RbHClF (Ima2) / ML-r2SCANh / static dielectric constant ε<sub>0</sub>: 5.44
Zr<sub>2</sub>Ni<sub>6</sub>Te<sub>2</sub>PbO<sub>17</sub> (P1, #1) / ML-r2SCAN+U and HSE06 / static dielectric constant ε<sub>0</sub>: 18.8
TmAl<sub>3</sub>N<sub>4</sub> (Cm, #8) / ML-r2SCANh / static dielectric constant ε<sub>0</sub>: 9.6
SrZrSn<sub>2</sub>O<sub>7</sub> (P2<sub>1</sub>/c, #14) / ML-r2SCAN / static dielectric constant ε<sub>0</sub>: 14.3